Machine-learning estimates, not calculations

monoclinic Ga2O3, Mo occupying one Ga site immediately neighbouring S occupying one O site by ML-predicted HSE06 (remark: shallow levels aren't counted) => +3/+2 level, VBM-referenced 1.38 eV
α-quartz SiO2, single Ge atom replacing Si next to Na substituting for Si by ML-HSE06 (remark: shallow levels aren't counted) => charge transition level (-1/-2) below the conduction band minimum 4.35 eV
ferroelectric orthorhombic HfO2, Ta on the Hf sublattice in the first coordination shell of the Si_O substitutional defect by surrogate HSE06 => charge-conserving binding energy for Si_O(+2) + Ta_Hf(+1) → Si_O–Ta_Hf(+3) 0.45 eV
zinc-blende GaSb, vacancy of Ga next to interstitial N by estimated HSE06 => binding energy for E_F pinned at mid-gap 0.82 eV
orthorhombic Si2N2O, mobile interstitial Te in charge state 0 by ML-predicted r2SCAN => energy barrier for diffusion (excluding formation) 0.71 eV
BN [F-43m], nearest-neighbour configuration of I at a site normally held by N and a single Fe atom replacing B by ML-HSE06 => complex binding energy, Fe_B(-1) + I_N(+1) → Fe_B–I_N(0) 2.49 eV
m-ZrO2, W_Zr substitutional defect directly beside one Li atom in an interstitial position by ML-HSE06 (remark: shallow levels aren't counted) => transition level above valence band (-1/-2) 5.16 eV
α-SnO [P4/nmm], Cu on Sn's site next to Si on Sn's site by estimated HSE06 => charge-neutral pair binding energy 0.27 eV
alpha-Al2O3 [R-3c], single Li atom replacing Al and Ga at a site normally held by Al on neighbouring sites by surrogate HSE06 (remark: shallow levels aren't counted) => (+1/0) level measured from the valence band maximum 0.76 eV
rhombohedral LaAlO3 [R-3c], Zr_La-N_i pair by ML-estimated HSE06 => fixed-charge binding energy (q = +1) 0.61 eV
argutite (GeO2), Hf on Ge's site next to interstitial C by estimated HSE06 (remark: shallow levels aren't counted) => ε(+1/0) − E_V 2.87 eV
alpha-GaN, complex of carbon on the nitrogen site and tellurium replacing a nitrogen atom by surrogate HSE06 => pair binding energy (C_N(0) + Te_N(+2) → C_N–Te_N(+2)) 1.3 eV
bulk 2H-WS2, nearest-neighbour pair of the Ni_i defect and the P-on-S substitution by surrogate HSE06 => association energy for P_S(-1) + Ni_i(+1) → P_S–Ni_i(0) 0.74 eV
wurtzite AlN, As atom at an interstitial site [+1] by estimated r2SCAN => migration energy 1.33 eV
zinc-blende ZnTe, Se_int in charge state 0 by surrogate r2SCAN => energy barrier for diffusion (excluding formation) 0.65 eV
rock-salt MgO, S_O substitution next to an extra, interstitial N atom by estimated HSE06 (remark: shallow levels aren't counted) => ε(+3/+2) referenced to the valence band edge 1.07 eV
β-Si3N4, Li on Si's site next to Sn on Si's site by surrogate HSE06 => binding energy when E_F lies at mid-gap 0.1 eV
diamond, antimony atom occupying a carbon site next to a chromium interstitial by ML-estimated HSE06 (remark: shallow levels aren't counted) => E(+3/+2) − E_VBM 0.84 eV
GaAs [F-43m], Fe hopping via vacancies, zinc-blende, on Ga's site, paired with a vacancy of Ga, charge -3 by ML-estimated HSE06 => migration enthalpy 1.99 eV
hexagonal La2O3 [P-3m1], N on O's site next to Nb on La's site by surrogate HSE06 => E_B (neutral) 2.29 eV
Hf0.5Zr0.5O2 in hafnia's polar orthorhombic form, with Hf and Zr in alternate (001) planes, F on O's site next to interstitial F by ML-estimated HSE06 => binding energy with pair and constituents neutral 4.6 eV
bulk 2H-WSe2, F_Se-Ti_W pair by surrogate HSE06 (remark: shallow levels aren't counted) => E(0/-1) − E_VBM 0.26 eV
SiGe, ordered as zinc blende (the real alloy is random), B_Ge-N_Ge pair by ML-predicted HSE06 => binding energy (positive if they attract) (between neutral defects) 0.57 eV
bixbyite In2O3, zinc replacing an indium atom next to a vacant indium site by ML-estimated HSE06 => binding energy evaluated at the conduction band's bottom -0.97 eV
wurtzite BeO [P63mc], tellurium at an oxygen site beside hafnium at a beryllium site by ML-predicted HSE06 (remark: shallow levels aren't counted) => depth of the +4/+2 level below the CBM 8.88 eV
4H-SiC, interstitial Be next to interstitial N by ML-HSE06 => pair binding energy for a Fermi level at mid-gap 2.88 eV
wurtzite ZnO, nearest-neighbor pair of Sr replacing a Zn atom and Cu in place of one Zn atom by estimated HSE06 (remark: shallow levels aren't counted) => transition level above valence band (+1/0) 0.23 eV
cuprite (Cu2O), one P atom in place of a host O atom directly beside Ba at a site normally held by Cu by ML-predicted HSE06 => binding energy (positive if they attract) (Fermi level at the conduction band's bottom) 0.56 eV
HfSiO4 [I41/amd], N_O substitutional defect adjacent to one Fe atom in place of a host Hf atom by ML-predicted HSE06 => neutral complex dissociation energy 1.18 eV
YF3 [Pnma], +1 state of Ni interstitial, orthorhombic by ML-HSE06 => long-range migration barrier 1.22 eV
In0.5Ga0.5As, with In and Ga in alternate (001) planes (the real alloy is mostly random), nearest-neighbor pair of Mg on the In site and Cu in place of one Ga atom by ML-HSE06 (remark: shallow levels aren't counted) => 0/-1 level below the conduction band minimum 0.55 eV
crystalline InGaZnO4, with Ga and Zn ordered in rows, 1NN complex of an extra H atom between lattice sites with a single Fe atom replacing Zn by ML-HSE06 => E_B (neutral) 0.18 eV